# Predictions of a model fitted to DFT for real and hypothetical materials

Within an ML model of the study of adsorption in HSE06+D4 (starting from r2SCAN's structures), the (310) surface of Y3Ag2In4 intermetallic (C2/m) is found to have an adsorption energy ΔE_H calculated with HSE06+D4 of -0.76 eV.
The (10-13) surface of niobium indium nitride Nb2InN (P63/mmc) was studied in ML-DFT-r2SCAN, where its r²SCAN ΔE_ads(F) equals -2.15 eV.
The (11-20) surface of sodium strontium tin sulfide Na2SrSnS4 (R3c) was studied in an ML model of the study of adsorption in HSE06+D4 (starting from r2SCAN's structures), where its adsorption energy ΔE_Cl calculated with HSE06+D4 equals -0.28 eV.
The (001) surface of RbCo2S3 (P21/m) was studied in ML-DFT-r2SCAN, where its *H2O adsorption energy ΔE from r2SCAN equals -0.52 eV.
The (011) surface of K3Au3Tl2 intermetallic (Cmcm) was studied in ML-RPBE, where its E_ad of H using RPBE equals 0.05 eV.
The (112) surface of FeCo7Ni2 (P-1) was studied in an ML model of the study of adsorption in HSE06+D4 (starting from r2SCAN's structures), where its ΔE_ads(CO) at the HSE06-D4 level equals -1.93 eV.
Within ML-DFT-r2SCAN, the (31-1) surface of rhodium germanide Rh2Ge5 (C2/m) is found to have a *CO adsorption energy ΔE from r2SCAN of -1.19 eV.
Within ML-RPBE, the (311) surface of nickel aluminum boride Ni3Al2B2 (Cmmm) is found to have an E_ad of H using RPBE of -0.31 eV.
The (111) surface of HfSn3 intermetallic (Pm-3m) was studied in an ML model of the study of adsorption in HSE06+D4 (starting from r2SCAN's structures), where its adsorption energy ΔE_S calculated with HSE06+D4 equals -1.41 eV.
The (101) surface of FeNi intermetallic (P4/mmm) was studied in ML-RPBE, where its E_ad of N using RPBE equals -0.01 eV.
The (010) surface of YSb2 (Cmmm) was studied in ML-RPBE, where its E_ad of C using RPBE equals 3.58 eV.
The (104) surface of HfRhIrGa intermetallic (I-4m2) was studied in ML-RPBE, where its E_ad of H using RPBE equals -0.50 eV.